ML estimates for materials that may not exist (not first-principles results)

| formula | method | remark | separation work [J m⁻²] |
|---|---|---|---|
| CuPd(110)/N-terminated TaN(11−21) (ε-TaN structure) | ML-r2SCAN+rVV10 | this method failed a lab check | 2.78 |
| CuAu(101) on MgAl2O4(001) (spinel structure) | ML-r2SCAN+rVV10 | this method failed a lab check | 0.72 |
| W(110)/KCl(001) (rock salt structure) | ML-r2SCAN+rVV10 | this method failed a lab check | 0.41 |
| Sn(100) on Mo-ended MoC(0001) (tungsten carbide structure) | ML-r2SCAN+rVV10 | this method failed a lab check | 3.09 |
| Nb(110) on BaWO4(001) (scheelite structure) | ML-r2SCAN+rVV10 | this method failed a lab check | 1.42 |
| Ni(111)/OsO2(110) (rutile structure) | ML-r2SCAN+rVV10 | this method failed a lab check | 2.55 |
| CuAu(101)/MgF2(101) (rutile structure) | ML-r2SCAN+rVV10 | this method failed a lab check | 0.48 |
| Pd(111)/HfO2(100) (polar orthorhombic hafnia structure) | ML-r2SCAN+rVV10 | this method failed a lab check | 1.34 |
| Mo(110)/TiB(101) (FeB structure) | ML-r2SCAN+rVV10 | this method failed a lab check | 4.74 |
| Ag(001)/MoO3(100) (molybdite structure) | ML-r2SCAN+rVV10 | this method failed a lab check | 0.79 |
| TiN(001)/LaB6(111) (calcium hexaboride structure) | ML-r2SCAN+rVV10 | this method failed a lab check | 1.20 |
| Li(110)/TiSi-terminated Ti5Si3(0001) (Mn5Si3 structure) | ML-r2SCAN+rVV10 | this method failed a lab check | 1.91 |
| Pb(111)/WO3(001) (monoclinic tungsten trioxide structure) | ML-r2SCAN+rVV10 | this method failed a lab check | 0.57 |
| Re(0001)/ZnF2(110) (rutile structure) | ML-r2SCAN+rVV10 | this method failed a lab check | 0.84 |
| CuZn(110)/Ti-terminated Ti2SnC(0001) (211 MAX structure) | ML-r2SCAN+rVV10 | this method failed a lab check | 4.01 |
| La(001) on Ti2N(111) (anti-rutile structure) | ML-r2SCAN+rVV10 | this method failed a lab check | 2.04 |